Estimates only: a machine-learned model predicted what each named method would give, and no value below is a calculation or measurement. Some random noise has been added.

The binding energy of the complex (neutral defects, > 0 is attractive) for the Ag-Cu pair (Ag_Si–Cu_i) in zinc-blende Si0.5Ge0.5 (an ordered alloy), according to ML-DFT-HSE06, is 1.37 eV.
With ML-DFT-r2SCAN, the work of separation (relaxed, with the impurity staying on whichever surface gives the lower energy) for Ga(010) deposited over silicon at a dose of 6.8e14 cm^-2 on TiSi(001) (FeB type) (remark: not checked against measurements) is 1.4 J m-2.
For a system consisting of the Ce(111)/MoB(110) (α-MoB type) stack with oxygen at 12.1 atoms per nm² between the layers (remark: not checked against measurements), the ML-DFT-r2SCAN relaxed work of adhesion is 0.5 J m-2.
For interstitial ruthenium where Sn0.6Zn0.4O1.6 meets Si(001) (remark: an idealized interface; a learned potential made the glass), we find the ML-DFT-r2SCAN bulk-to-interface transfer energy (dopant energy at the best interface site minus that in the semiconductor) to be 0.07 eV.
Turning to the Mn_i–Ge_C pair in diamond (carbon), the ML-DFT-HSE06 E_bind for neutral pair from neutral constituents (positive means attraction) amounts to 1.57 eV.
In ML-DFT-r2SCAN, the segregation energy (best interface site versus semiconductor bulk, negative values favour pile-up) associated with the Be_Si substitutional defect at the interface between Mo3Ge (A15) and Si(111) (remark: an idealized interface) is -2.2 eV.
Modelling Co(i)–W(Si) in 3C-SiC with ML-DFT-HSE06, one finds that the binding energy (positive if they attract) (between neutral defects) is 2.33 eV.
The table lists the ML-DFT-r2SCAN segregation energy per dopant atom for a single sulfur interstitial at the boundary between Si(110) and a film of Re (hcp) (remark: an idealized interface) as about -1.7 eV.
The relaxed separation work (lower of the values for leaving the impurity on the film or on the substrate) obtained with ML-DFT-r2SCAN for Ni(111) on N-terminated Ta2N(11-21) (ε-Fe2N type) with 10.8 atoms of fluorine per square nanometre where the two meet (remark: not checked against measurements) is 0.4 J m-2.
Applied to the AgMg(110)/N-terminated Ta2N(11-21) (ε-Fe2N type) junction incorporating sulfur at an areal density of 5.9 nm^-2 (remark: this method has passed no lab check, and failed one on pairs that react), ML-r2SCAN+rVV10 gives the relaxed film-substrate work of separation as 0.99 J m-2.
Applied to an overlayer of Ga(010) on WSi2(101) (molybdenum disilicide type) with 1.38 ML of titanium at the buried interface (remark: not checked against measurements), ML-DFT-r2SCAN gives the relaxed film-substrate work of separation as about 3.4 J m-2.
Applied to interstitial Fe next to interstitial Ta in ZrSiO4 (I41/amd), ML-DFT-HSE06 gives the pair binding energy (positive = bound) for neutral pair from neutral constituents as 0.5 eV.
The interfacial segregation energy obtained with ML-DFT-r2SCAN for a single sulfur atom replacing Si at the buried interface of LaIr2-covered Si(110) (remark: an idealized interface) is -2.5 eV.
